Estimates from a network trained on simulations for real and hypothetical materials

We ran ML-r2SCAN+rVV10 on WO3(001)/SrCN2(11-20) (remark: this method failed a lab check) and found that its ideal work of separation (W_sep) is 0.62 J m⁻².